Approximate values from a learned model for materials that may not exist (not simulated directly):

When AgTeSe4 in P2/c, monoclinic is calculated with ML-HSE06, the predicted electronic band gap is 0.00 eV.